A fitted model's guesses (not first-principles results).

[ML-DFT-HSE06] PdNaBaF₆ [P1, #1]: estimated energy gap = 3.09 eV